Estimated by a model fitted to DFT

When Ti2GaN(0001) on Ba3GeO(010) is calculated with ML-estimated r2SCAN+rVV10 (remark: this method failed a lab check: work of separation), the work per unit area to separate the interface into two free surfaces is 1.7 J m⁻².

We ran ML-estimated r2SCAN+rVV10 on P63/mmc K3As(10-10) on R-3 CaSnF6(01-12) and found that its work per unit area to separate the interface into two free surfaces is 0.9 J m⁻².